Estimates from a network trained on simulations (not calculations)

With ML-r2SCAN with HSE06's shift, we obtain for amorphous Si0.4Ti0.35W0.25O2.25 (remark: a learned potential made the glass; this method failed a lab check) a predicted E_Tauc of 4.29 eV.
Calculations on IrSi on a-ZrO2 with ML-DFT-r2SCAN (remark: a learned potential made the glass) yield a work of separation with slabs frozen at the interface geometry of 2.07 J m-2.